Estimates from a network trained on simulations for real and hypothetical materials.

C$_{18}$H$_{20}$N$_2$Se$_2$ (P$\bar{1}$, No. 2) by ML-r2SCAN+rVV10 and PBEsol => high-frequency dielectric constant 3.60